Surrogate-model predictions

When an IrO2(110) [P42/mnm]/Cu2MgSiS4(110) [Pmn21] junction is calculated with ML-r2SCAN+rVV10 (remark: this method failed a lab check: work of separation), the interfacial work of separation is 1.2 J m⁻².
When Pm-3m TmTl(110) on I4/mcm Hf2Si(101) is calculated with ML-r2SCAN+rVV10, the interfacial work of separation is 2.5 J m⁻².
When Fm-3m TaN(100) on Pm-3m ScPd3(100) is calculated with ML-r2SCAN+rVV10, the interfacial work of separation is 2.8 J m⁻².
We ran ML-r2SCAN+rVV10 on Fd-3m YRh2(100) on Fm-3m Au(100) and found that its interfacial work of separation is 3.6 J m⁻².